# Values estimated by a neural network for possibly hypothetical materials (not simulated directly)

[an ML model of a dielectric-dependent hybrid with spin–orbit coupling] PbSn0.75Zr0.25O3/BaZrO3 heterostructure, strained to PbZr0.25Sn0.75O3 (001) (remark: this method failed a lab check): conduction-band offset (BaZrO3 minus PbZr0.25Sn0.75O3) = 0.7 eV
[an ML model of a dielectric-dependent hybrid with spin–orbit coupling] β-Ga0.5Al1.5O3/β-In0.5Al1.5O3 heterostructure, strained to β-Al0.5In0.5GaO3 (001) (remark: this method failed a lab check): conduction-band offset (β-Al1.5In0.5O3 minus β-Al1.5Ga0.5O3) = -0.3 eV
[an ML model of a dielectric-dependent hybrid with spin–orbit coupling] β-Al1.5Ga0.5O3/β-Al1.25In0.5Ga0.25O3 on β-Ga2O3(001) (remark: this method failed a lab check): conduction-band offset (β-Al1.25In0.5Ga0.25O3 minus β-Al1.5Ga0.5O3) = -0.8 eV
[an ML model of a dielectric-dependent hybrid with spin–orbit coupling] AgTaO3/PbTiO3 heterostructure, strained to GdScO3 (001) (remark: this method failed a lab check): conduction-band offset (PbTiO3 minus AgTaO3) = -0.4 eV
[an ML model of a dielectric-dependent hybrid with spin–orbit coupling] PbSn0.25Zr0.75O3/PbHfO3 heterostructure, strained to PbSnO3 (001) (remark: this method failed a lab check): conduction-band offset (PbHfO3 minus PbZr0.75Sn0.25O3) = 0.1 eV
[an ML model of a dielectric-dependent hybrid with spin–orbit coupling] PbSnO3/PbTiO3 heterostructure, strained to PbSnO3 (001) (remark: this method failed a lab check): conduction-band offset (PbTiO3 minus PbSnO3) = -0.2 eV
[an ML model of a dielectric-dependent hybrid with spin–orbit coupling] KNbO3/Ca0.5Ba0.5ZrO3 heterostructure, strained to SrZr0.5Ti0.5O3 (001) (remark: this method failed a lab check): conduction-band offset (Ba0.5Ca0.5ZrO3 minus KNbO3) = 2.2 eV
[an ML model of a dielectric-dependent hybrid with spin–orbit coupling] β-Al0.75Ga1.25O3/β-Al0.5In0.25Ga1.25O3 on β-Al1.25Ga0.75O3(010) (remark: this method failed a lab check): conduction-band offset (β-Al0.5In0.25Ga1.25O3 minus β-Al0.75Ga1.25O3) = -0.7 eV
[an ML model of a dielectric-dependent hybrid with spin–orbit coupling] β-Al1.5In0.5O3/β-Ga2O3 on β-Al0.25In0.25Ga1.5O3(010) (remark: this method failed a lab check): conduction-band offset (β-Ga2O3 minus β-Al1.5In0.5O3) = -0.8 eV
[an ML model of a dielectric-dependent hybrid with spin–orbit coupling] SrSnO3/LaY0.5Al0.5O3 heterostructure, strained to NdScO3 (001) (remark: this method failed a lab check): conduction-band offset (LaAl0.5Y0.5O3 minus SrSnO3) = 3.0 eV
[an ML model of a dielectric-dependent hybrid with spin–orbit coupling] β-AlGaO3/β-Al0.75In0.5Ga0.75O3 on β-Al0.25Ga1.75O3(010) (remark: this method failed a lab check): conduction-band offset (β-Al0.75In0.5Ga0.75O3 minus β-AlGaO3) = -1.2 eV
[an ML model of a dielectric-dependent hybrid with spin–orbit coupling] NaSb0.75Ta0.25O3/SrTiO3 heterostructure, strained to SrTiO3 (001) (remark: this method failed a lab check): conduction-band offset (SrTiO3 minus NaTa0.25Sb0.75O3) = 0.1 eV
[an ML model of a dielectric-dependent hybrid with spin–orbit coupling] PbTiO3/Ca0.5Ba0.5SnO3 heterostructure, strained to La0.5Bi0.5Al0.25In0.75O3 (001) (remark: this method failed a lab check): conduction-band offset (Ba0.5Ca0.5SnO3 minus PbTiO3) = -0.1 eV
[an ML model of a dielectric-dependent hybrid with spin–orbit coupling] β-AlGa0.75In0.25O3/β-In0.5Al0.5GaO3 heterostructure, strained to β-Al0.5In0.25Ga1.25O3 (010) (remark: this method failed a lab check): conduction-band offset (β-Al0.5In0.5GaO3 minus β-AlIn0.25Ga0.75O3) = -0.7 eV
[an ML model of a dielectric-dependent hybrid with spin–orbit coupling] BaSn0.25Hf0.75O3/Ba0.5Pb0.5Zr0.75Hf0.25O3 heterostructure, strained to LaInO3 (001) (remark: this method failed a lab check): conduction-band offset (Ba0.5Pb0.5Zr0.75Hf0.25O3 minus BaHf0.75Sn0.25O3) = -1.0 eV
[an ML model of a dielectric-dependent hybrid with spin–orbit coupling] β-Al0.75In0.5Ga0.75O3/β-Ga1.25Al0.75O3 heterostructure, strained to β-Al0.5Ga1.5O3 (001) (remark: this method failed a lab check): conduction-band offset (β-Al0.75Ga1.25O3 minus β-Al0.75In0.5Ga0.75O3) = 0.7 eV